ML estimates for real and hypothetical materials:

We ran ML-DFT-r2SCAN on hexagonal Ta₄C₃Bi [P6₃/mmc] and found that its incompressibility is 212 GPa.